Estimated by a model fitted to DFT

According to estimated r2SCAN+rVV10, Pm-3m HoTl(100) on P4/nmm SmSF(001) (remark: this method failed a lab check: work of separation) has a work of separation per unit area of 2.22 J/m2.